Rough figures, taken from calculations and perturbed at random

compound & space group & case & method & remark & result \\
\hline
monoclinic ZrO2 & - & O vacancy with Si occupying one Zr site as its nearest neighbour & approximate HSE06 & - & binding energy (positive if they attract) (Si_Zr(0) + v_O(0) → Si_Zr–v_O(0)) 0.94 eV \\
zinc-blende GaSb & - & Zn on the Ga sublattice adjacent to the H_i defect & approximate HSE06 & - & equilibrium binding energy at mid-gap 0.38 eV \\
zinc-blende GaAs & F-43m & nearest-neighbor pair of a S_As substitution and In replacing a Ga atom & approximate HSE06 & - & association energy for In_Ga(0) + S_As(+1) → In_Ga–S_As(+1) -0.27 eV \\
low quartz (SiO2) & - & F_i-F_i pair & approximate HSE06 & the host may rearrange around F_i–F_i(0); F_i can rearrange into a lower defect & binding energy associated with F_i(0) + F_i(0) → F_i–F_i(0) 2.09 eV \\
2H-WSe2 & - & Ta-on-W substitution paired with O on the Se sublattice at nearest-neighbour distance & approximate HSE06 & - & binding energy (positive if they attract) (O_Se(0) + Ta_W(-1) + h⁺ → O_Se–Ta_W(0)) 0.71 eV \\
cubic Y2O3 & - & Al atom occupying an Y site paired with Zr in place of one Y atom & approximate HSE06 & - & reaction energy gain for Al_Y(-1) + Zr_Y(0) → Al_Y–Zr_Y(-1) 0.1 eV \\
diamond (C) & - & 1NN complex of Al on the C sublattice with a single N atom replacing C & approximate HSE06 & - & binding energy for E_F pinned at mid-gap 3.11 eV \\
α-Al2O3 & - & complex of Cl in place of one O atom and a missing Al atom & approximate HSE06 & Cl_O–v_Al(+2) can rearrange into a lower defect; Cl_O–v_Al can rearrange into a lower defect; the host may rearrange around v_Al(+1); v_Al can rearrange into a lower defect & defect-pair binding energy for Cl_O(+1) + v_Al(+1) → Cl_O–v_Al(+2) 2.18 eV \\
hexagonal GaN & - & F-on-N substitution with one O atom in place of a host N atom as its nearest neighbour & approximate HSE06 & - & binding energy (positive if they attract) (between neutral defects) 0.76 eV \\
monoclinic HfO2 & - & Sn atom occupying a Hf site next to a vacant O site & approximate HSE06 & - & binding energy (positive if they attract) (Sn_Hf(-2) + v_O(0) → Sn_Hf–v_O(-2)) 1.37 eV \\
4H-SiC & - & B on the Si sublattice and the O_C substitutional defect on neighbouring sites & approximate HSE06 & - & binding energy (positive if they attract) (between neutral defects) 3.5 eV \\
2H-MoS2 & P63/mmc & nearest-neighbour configuration of a single C atom replacing S and a single S vacancy & approximate HSE06 & - & association energy for C_S(-1) + v_S(0) → C_S–v_S(-1) 1.08 eV \\
Hf0.5Zr0.5O2 in hafnia's polar orthorhombic form, with Hf and Zr in alternate (001) planes & - & Sr_Hf substitutional defect as a nearest neighbour of the Y-on-Hf substitution & approximate HSE06 & the host may rearrange around Sr_Hf(+1) & binding energy (positive if they attract) (Sr_Hf(+1) + Y_Hf(-1) → Sr_Hf–Y_Hf(0)) 0.31 eV \\
beta-Ga2O3 & C2/m & Ca at a site normally held by Ga as a nearest neighbour of the F-on-O substitution & approximate HSE06 & - & energy lowering upon pairing, Ca_Ga(-1) + F_O(+1) → Ca_Ga–F_O(0) 0.68 eV \\
zinc-blende InP & F-43m & zinc in place of one indium atom beside phosphorus replacing an indium atom & approximate HSE06 & - & energy gain upon P_In(+1) + Zn_In(-1) → P_In–Zn_In(0) 0.39 eV \\
zinc-blende GaP & F-43m & nearest-neighbor pair of a vacant P site and Zn replacing a Ga atom & approximate HSE06 & v_P can rearrange into a lower defect & neutral binding energy 2.15 eV \\
β-Si3N4 & - & Al_Si-Hf_Si complex & approximate HSE06 & - & binding energy at E_F = mid-gap -0.08 eV \\
wurtzite AlN & - & 1NN complex of an empty N lattice site with one Li atom in place of a host Al atom & approximate HSE06 & - & binding energy (positive if they attract) (Li_Al(0) + v_N(+2) → Li_Al–v_N(+2)) 2.7 eV \\
diamond cubic Si & Fd-3m & complex of B replacing a Si atom and a Ni_i interstitial & approximate HSE06 & - & energy released by the reaction B_Si(-1) + Ni_i(0) → B_Si–Ni_i(-1) -0.28 eV \\
wurtzite ZnO & - & Mg occupying one Zn site adjacent to Na at a site normally held by Zn & approximate HSE06 & a level of Mg_Zn–Na_Zn(0) may be missing; a level of Na_Zn may be missing & energy gain upon Mg_Zn(0) + Na_Zn(-1) + h⁺ → Mg_Zn–Na_Zn(0) 0.4 eV \\
rutile SnO2 & - & N on O's site next to N on O's site & approximate HSE06 & N_O(+5) can rearrange into a lower defect; N_O(+5) may not be converged; the host may rearrange around N_O(+5) & complex binding energy with E_F at the valence band's top -1.25 eV \\
fluorite CaF2 & - & Y on Ca's site next to interstitial F & approximate HSE06 & the host may rearrange around F_i(+1) & binding energy (positive if they attract) (Fermi level at the host's own trapped hole's level) -0.3 eV \\
CuAu-type InGaAs2 & - & Si_Ga-V_In pair, an ordered alloy & approximate HSE06 & Si_Ga–v_In(-2) can rearrange into a lower defect; Si_Ga–v_In can rearrange into a lower defect; v_In can rearrange into a lower defect & charge-conserving binding energy for Si_Ga(+1) + v_In(-2) + e⁻ → Si_Ga–v_In(-2) 0.85 eV \\
zinc-blende SiGe & - & Ga on Si's site next to Sn on Ge's site, an ordered alloy & approximate HSE06 & Sn_Ge(0) can rearrange into a lower defect & complex binding energy for total charge -1 -0.32 eV \\